BaW2Ge2 (barium tungsten germanide) (No. 139) / ML-r2SCAN meta-GGA / mean sound speed 2.6 km/s
MgIn2Te4 (Pmmn) / ML-r2SCAN shifted to the HSE06 gap + spin-orbit coupling / refractive index at 589 nm (along c) 3.4